Properties predicted by machine learning for known or invented materials (not simulated directly).

When diamond (110) covered by ScNi2Ga is calculated with ML-r2SCAN, the energy per unit interface area is 3.5 J m-2.